# Learned estimates of DFT results for possibly hypothetical materials (not calculations)

monolayer Bi2Se3/Pd(110) interface | ML-r2SCAN+rVV10 with HSE06 band edges (remark: this method failed a lab check) | φBn: -0.43 eV
CaCd deposited on SiO2 | ML-r2SCAN meta-GGA (remark: a learned potential made the glass) | W_sep (unrelaxed): 2.22 J m-2